Estimates from a network trained on simulations for real and hypothetical materials

When amorphous Ge62S16Se22 is calculated with ML-r2SCAN with HSE06's shift (remark: a learned potential made the glass; this method failed a lab check), the predicted band gap energy by the Tauc method is 0.57 eV.